Properties predicted by machine learning for materials that may not exist:

C3 Mg4 N3 Zr4 [P-3m1] was studied in ML-r²SCAN, where its predicted electronic band gap equals 0.00 eV.
the yttrium molybdenum oxide Y2MoO6 [P-42_1m] was studied in ML-r2SCAN+rVV10, where its predicted electronic band gap equals 2.86 eV.